Estimates from a network trained on simulations for materials that may not exist:

With ML-r2SCAN+rVV10, we obtain for the zirconium chromium nickel antimonide Zr3Cr3Ni4Sb7 (Pmmm) (remark: without LO-TO splitting) an ω_max(Γ) of 266 cm-1.
With ML-r2SCAN+rVV10, we obtain for GeMo3Se8 (P-6m2) (remark: without LO-TO splitting) an ω_max(Γ) of 355 cm-1.
Calculations on RaGe2O5 (Cmce) with ML-HSE06 (remark: without LO-TO splitting) yield an ω_max(Γ) of 876 cm-1.
With ML-r²SCAN, we obtain for Ba2Sr(AsO4)2 (R-3m) (remark: without LO-TO splitting) an ω_max(Γ) of 848 cm-1.
With ML-r2SCAN+rVV10, we obtain for SrSb2Te4 (R-3m) (remark: without LO-TO splitting) an ω_max(Γ) of 169 cm-1.
With ML-r²SCAN, we obtain for BaLa2PtO5 (P4/mbm) (remark: without LO-TO splitting) an ω_max(Γ) of 705 cm-1.
With ML-r²SCAN, we obtain for Fr2Rb3Li6Be6H23 (P-1) (remark: without LO-TO splitting) an ω_max(Γ) of 1982 cm-1.
With ML-r2SCAN+rVV10, we obtain for GaAlSe3 (C2/m) (remark: without LO-TO splitting) an ω_max(Γ) of 401 cm-1.
With ML-r²SCAN, we obtain for Mo3S8(SH)2 (P-1) (remark: without LO-TO splitting) an ω_max(Γ) of 2152 cm-1.
Calculations on AlGe4Te4Au3 (C2) with ML-r2SCAN+rVV10 (remark: without LO-TO splitting) yield an ω_max(Γ) of 313 cm-1.
With ML-r²SCAN, we obtain for Y2Pt4GaSn3 intermetallic (P-4m2) (remark: without LO-TO splitting) an ω_max(Γ) of 221 cm-1.
With ML-r2SCAN+U, we obtain for YMgPO2N2 (Pnma) (remark: without LO-TO splitting) an ω_max(Γ) of 1075 cm-1.